These calculated values have been blurred a little, so none is exact

zinc-blende GaAs, nearest-neighbour configuration of a single Te atom replacing As and the Se_As substitutional defect / approximate HSE06 / binding energy with the Fermi level at the valence band's top -0.51 eV
monoclinic HfO2 (space group P21/c), Ta_Hf-N_i complex / approximate HSE06 (remark: Ta_Hf–N_i can rearrange into a lower defect; N_i can rearrange into a lower defect) / fixed-charge binding energy for Ta_Hf(+1) + N_i(+2) → Ta_Hf–N_i(+3) -0.42 eV
Si2N2O (space group Cmc21), N on the O sublattice next to a vacant O site / approximate HSE06 / binding energy (positive if they attract) (between neutral defects) -0.17 eV
diamond, complex of an O_C substitution and a carbon vacancy / approximate HSE06 / association energy for O_C(+1) + v_C(0) → O_C–v_C(+1) 4.96 eV
monoclinic ZrO2 (space group P21/c), Cl on O's site next to Sc on Zr's site / approximate HSE06 / transition level above valence band (0/-1) 4.93 eV
α-Al2O3, C on O's site next to C on O's site / approximate HSE06 (remark: a level of C_O–C_O may be missing) / thermodynamic charge transition level (-1/-2) from the valence band 5.85 eV
w-AlN, Ge on Al's site next to Ti on Al's site / approximate HSE06 / binding energy for Ge_Al(+1) + Ti_Al(0) → Ge_Al–Ti_Al(+1) -0.4 eV
Si (space group Fd-3m), migration of interstitial Li, diamond-cubic, charge +1 / approximate r2SCAN / migration enthalpy (in all three dimensions) 0.5 eV